Values estimated by a neural network for known or invented materials (not simulated directly):

[ML-LDA] Rb2SrP2O6 (space group C2/m), (11-1) surface: ionization potential (IP) = 4.65 eV
[ML-HSE06 with spin–orbit coupling] In0.4375Al0.5Ga0.0625P/Zn0.875Cd0.125Se0.9375Te0.0625 heterostructure, pseudomorphic on GaAs(110) (remark: this method failed a lab check): conduction band offset ΔEc (positive if lower in the first layer) = -0.20 eV
[ML-r2SCAN] Sm12CS8N3 (space group #164): r2SCAN plasma frequency = 3.40 eV
[ML-r2SCAN] Ba4Zn3In (space group #25): Drude plasma energy ħΩ_p = 2.35 eV
[ML-r²SCAN+rVV10 with HSE06 band edges] P63/mmc V2GaC(0001) on Cm AlGa3N4(010) [wurtzite (11-20)] (remark: this method failed a lab check): n-SBH = 1.07 eV
[ML-r2SCAN] Ce3C2N(10-11) slab (space group #164): work function = 2.28 eV
[ML-r²SCAN+rVV10] Fm-3m Rh(100) on P2/c ScNbO4(110) (remark: this method failed a lab check): W_sep = 1.46 J m⁻²
[ML-r²SCAN+rVV10] P21/c XeF4(10-2) on P-3m1 ZrSe2(0001) (remark: this method failed a lab check): W_sep = 0.16 J m⁻²